Approximate values: calculated results with some random noise added.

Note on the Ge-F pair (Ge_La–F_O) in A-La₂O₃ (remark: the host may rearrange around F_O–Ge_La(-2)): transition level (2-/4-) above E_v with approximate HSE06 hybrid DFT is 3.9 eV.
Q: What is the approximate HSE06 hybrid DFT E_b (> 0 is attractive) for E_F at the CBM for the Sn-N pair (Sn_In–N_O) in c-In₂O₃? A: 1.10 eV.
The entry for the Sb-for-Ge substitution at site 4 in plane 3 of the a-Ti₀.₃₃(Si,Ge)0.67-on-Si₀.₅Ge₀.₅ contact (coordination 1 Ti + 1 Ge + 3 Si, sample 4) records the approximate r2SCAN (Ansatz, on VASP's structure) E_seg relative to the bulk as -0.28 eV.
Approximate r2SCAN meta-GGA | S migration by the interstitial mechanism in HfO2 (Pca21, polar orthorhombic, charge +2) | energy barrier for migration along [0 0 1] | 1.0 eV
Modelling Al on Ga's site next to interstitial N in wurtzite GaN (P63mc) with approximate HSE06 hybrid DFT, one finds that the donor level (+/0) above E_v is about 2.06 eV.
The approximate r2SCAN+rVV10 with HSE06 band edges n-type Schottky barrier height for the YAlO₃(100)/Zn(0001) interface is about 2.9 eV.
Note that the approximate r2SCAN meta-GGA E_b (> 0 is attractive) for N_B′ + Hᵢ′ -> (N_B-Hᵢ)′′ for the H-N pair (Hᵢ–N_B) in hexagonal BN (remark: the host may rearrange around N_B(-1)) is 1.9 eV.
For the Mg-F pair (Mg_Zn–F_O) in wurtzite ZnO (P6₃mc), the approximate r2SCAN meta-GGA lowest energy found at a separation of 4.57 Å relative to the nearest-neighbor pair (charge state +1) is about 0.21 eV.
For a vacancy on the Si sublattice paired with vanadium substituting for Si in 4H-SiC (remark: vanadium_Si–v_Si(0) can rearrange into a lower defect; vanadium_Si–v_Si can rearrange into a lower defect; v_Si can rearrange into a lower defect), the E_b (> 0 is attractive) for neutral pair from neutral constituents at the approximate HSE06 hybrid DFT level of theory is about 1.0 eV.
